Values estimated by a neural network for known or invented materials:

We ran ML-HSE on a NiSeO<sub>4</sub>(001) slab (Cmcm, No. 63) (from the bulk band edges) and found that its ionization potential (IP) is 7.69 eV.
We ran ML-HSE on a C<sub>15</sub>H<sub>15</sub>ClN<sub>4</sub>O<sub>4</sub>(001) slab (P-1, No. 2) (from the bulk band edges) and found that its ionization potential (IP) is 6.02 eV.
We ran ML-HSE on a Ga<sub>2</sub>Hf<sub>2</sub>O<sub>7</sub>(110) slab (Fd-3m, No. 227) (from the bulk band edges) and found that its ionization potential (IP) is 7.01 eV.
We ran ML-r²SCAN on the (401) surface of Tb3BiS6 (Pnnm) (from the bulk band edges) (remark: 4f levels left out) and found that its ionization potential (IP) is 5.96 eV.
We ran ML-HSE on a MgSb(001) slab (Pbca, No. 61) (from the bulk band edges) and found that its ionization potential (IP) is 4.77 eV.
When a BaAlB<sub>3</sub>O<sub>7</sub>(001) slab (Cmme, No. 67) (from the bulk band edges) is calculated with ML-HSE, the ionization potential (IP) is 7.76 eV.
We ran ML-HSE on the (001) monoclinic DyO₁₄Pb₃RbSr₃ surface (C2/m) (from the bulk band edges) (remark: 4f levels left out) and found that its ionization potential (IP) is 5.33 eV.
We ran ML-r²SCAN on a Na<sub>4</sub>GaRh<sub>3</sub>S<sub>8</sub>(10-14) slab (R-3m, No. 166) (from the bulk band edges) and found that its ionization potential (IP) is 4.88 eV.
When a Zn<sub>3</sub>O<sub>2</sub>S(10-11) slab (P6<sub>1</sub>, No. 169) (from the bulk band edges) is calculated with ML-HSE, the ionization potential (IP) is 6.81 eV.
We ran ML-HSE on a Ba<sub>2</sub>(O<sub>2</sub>)F<sub>2</sub>(001) slab (C2/m, No. 12) (from the bulk band edges) and found that its ionization potential (IP) is 5.43 eV.
We ran ML-r²SCAN+rVV10 on a PbS<sub>2</sub>O<sub>6</sub>F<sub>2</sub>(001) slab (P2<sub>1</sub>/c, No. 14) (from the bulk band edges) and found that its ionization potential (IP) is 8.51 eV.
We ran ML-HSE on a K<sub>3</sub>LuF<sub>6</sub>(100) slab (C2/m, No. 12) (from the bulk band edges) and found that its ionization potential (IP) is 7.72 eV.